Predictions of a model fitted to DFT for possibly hypothetical materials (not first-principles results).

Calculations on amorphous silicon tantalum scandium oxynitride (Si₀.₅₄Ta₀.₂₇Sc₀.₁₉O₁.₃₆N₀.₄₅₃) with ML-r²SCAN (remark: a learned potential made the glass) yield a ΔEf of -2.5 eV/atom.
Calculations on amorphous Si20Ga80 with ML-r2SCAN+D3 (remark: a learned potential made the glass) yield a ΔEf of -0.6 eV/atom.
With ML-r²SCAN, we obtain for amorphous silicon yttrium oxynitride (Si₀.₇₁Y₀.₂₉O₀.₉₂₈N₀.₆₁₈) (remark: a learned potential made the glass) a ΔEf of -2.4 eV/atom.
Calculations on a-Ge₀.₄S₀.₃₂Te₀.₂Si₀.₀₈ with ML-r2SCAN+D3 (remark: a learned potential made the glass) yield a ΔEf of -0.1 eV/atom.
Calculations on a-Ta₀.₄₁Al₀.₃₂Si₀.₂₇Ox with ML-r²SCAN (remark: a learned potential made the glass) yield a ΔEf of -3.0 eV/atom.
Calculations on a-S₀.₅₉Te₀.₂₄Ge₀.₁₇ with ML-r2SCAN+D3 (remark: a learned potential made the glass) yield a ΔEf of -0.1 eV/atom.
With ML-r2SCAN+D3, we obtain for a-Se₀.₅₃Sb₀.₂₈As₀.₁₉ (remark: a learned potential made the glass) a ΔEf of -0.1 eV/atom.
With ML-r²SCAN, we obtain for amorphous Cr50Y30Al20 oxide (remark: a learned potential made the glass) a ΔEf of -2.7 eV/atom.
Calculations on amorphous Ga18Ge8Se74 with ML-r2SCAN+D3 (remark: a learned potential made the glass) yield a ΔEf of -0.3 eV/atom.
Calculations on amorphous tellurium lanthanum titanium oxynitride (Te₀.₇₇La₀.₁₅Ti₀.₀₈O₀.₉₈₃N₀.₆₂₈) with ML-r²SCAN (remark: a learned potential made the glass) yield a ΔEf of -1.3 eV/atom.
With ML-r2SCAN+D3, we obtain for a-Sb₀.₄₈S₀.₂₉As₀.₂₃ (remark: a learned potential made the glass) a ΔEf of 0.0 eV/atom.
Calculations on amorphous aluminum silicon oxynitride (Al₀.₅₉Si₀.₄₁O₀.₈₈₈N₀.₅₄₄) with ML-r²SCAN (remark: a learned potential made the glass) yield a ΔEf of -2.3 eV/atom.